Neural-network predictions:

a-HfO$_2$–B$_2$O$_3$ (69.3 mol% HfO$_2$, 30.7 mol% B$_2$O$_3$) was studied in ML-r2SCAN+rVV10 (remark: a learned potential made the glass), where its density equals 6.5 g/cm³.
orthorhombic Pb$_4$IF$_7$ (Cmcm) was studied in ML-HSE06 hybrid DFT, where its electronic permittivity equals 3.8.
Within ML-r2SCAN+rVV10 with HSE06 band edges, calcium stannate (001) [Pnma] on a bismuth phosphate (10-10) [P3$_1$21] substrate is found to have a valence offset (film less substrate) of 0.1 eV.
amorphous Zn33Ge22As14S31 was studied in ML-r2SCAN+rVV10 (remark: a learned potential made the glass), where its Young's modulus equals 56 GPa.
A neutral Se vacancy in Ba4Ca2Zn3Cd3Se6O6 (P3m1) (Se-rich) was studied in ML-r2SCAN meta-GGA, where its defect formation energy equals 3.3 eV.
Within ML-r2SCAN meta-GGA, a-SiO$_2$/(Ge,Yb)O$_x$/a-HfO$_2$ (interlayer with Ge:Yb = 50:50 and 3.6×10¹⁴ cations cm⁻²) (remark: a learned potential made the glass; this method failed a lab check; the HfO2 is largely crystalline) is found to have a threshold shift of -0.12 V.
Within ML-r2SCAN meta-GGA, hexagonal SrGe$_3$ (P6$_3$/mmc) (remark: without LO-TO splitting) is found to have a top optical phonon of 213 cm⁻¹.
a-In$_2$O$_3$–ZnO–TiO$_2$ (80.2 mol% In$_2$O$_3$, 12.6 mol% ZnO, 7.2 mol% TiO$_2$) was studied in ML-r2SCAN+rVV10 (remark: a learned potential made the glass), where its Young's modulus equals 108 GPa.
monoclinic Zn$_2$B$_2$O$_5$ (P2$_1$) was studied in ML-r2SCAN meta-GGA, where its electronic permittivity by r2SCAN equals 3.0.
Within ML-r2SCAN meta-GGA, LiLaSe2 (P2_1/c, monoclinic) is found to have a hole mass of 0.7 m_e.
Within ML-r2SCAN meta-GGA, the (011) surface of NaMo3O8 (Amm2) is found to have a surface energy of 1.0 J/m².
tetragonal As$_4$Te$_2$S$_4$(101) surface (I4$_1$/amd) was studied in ML-r2SCAN+rVV10, where its ionization potential equals 5.4 eV.
the Hf$_3$Si$_2$(111) [P4/mbm]/calcium chloride (110) [Pnnm] interface, fit 4 was studied in ML-r2SCAN+rVV10 with HSE06 band edges (remark: this method failed a lab check), where its electron barrier equals 2.1 eV.
Within ML-r2SCAN meta-GGA, dilute-limit Ti incorporation in cubic Mn (I-43m) is found to have a heat of solution from its element of -0.5 eV.
Within ML-HSE06 hybrid DFT, a Sn$_{\mathrm{Sb}}$ center in tetragonal GaPt$_2$Zr$_2$Sb (I-42d) (remark: further charges may be stable) is found to have a transition level above valence band (0/-1) of 0.0 eV.
The (01-14) surface of Ta4Mn5Ga5 (P-3m1) was studied in ML-r2SCAN meta-GGA, where its work function equals 4.4 eV.
Ga migration by the vacancy mechanism in Ga4B2O9 (Cmce) (charge: 3, path: the easiest) was studied in ML-HSE06 on a learned potential's paths, where its migration barrier equals 1.3 eV.
the a-B$_{0.6}$Zn$_{0.4}$O$_{0.79}$N$_{0.34}$/gallium nitride heterojunction was studied in ML-r2SCAN with hybrid band edges (remark: a learned potential made the glass; this method failed a lab check), where its electron barrier equals 2.3 eV.
Within ML-r2SCAN meta-GGA, crystalline Nb$_3$W on top of a-Al$_2$O$_3$, with 7 O/nm² at the interface (remark: a learned potential made the glass) is found to have a unrelaxed work of separation of 2.1 J/m².
Within ML-r2SCAN+rVV10, a-Ga$_{42}$Si$_{58}$ (at.%) (remark: a learned potential made the glass) is found to have a formation energy of 0.2 eV/atom.
Within ML-r2SCAN+rVV10 with HSE06 band edges, the barium tungstate (001) (scheelite structure)/CuAu(101) interface is found to have an electron barrier of 2.4 eV.
Ba2MnWO6 (I4/m, no. 87) was studied in ML-HSE06 hybrid DFT, where its electronic permittivity equals 4.4.
Within ML-r2SCAN meta-GGA, rhombohedral BaGeB$_2$O$_6$ (R-3) (T = 300 K) is found to have an isotopically pure lattice thermal conductivity of 6 W/(m K).
Within ML-r2SCAN+U+rVV10, Rb3CoO3 (Cmcm) is found to have a hole mass of 19 m_e.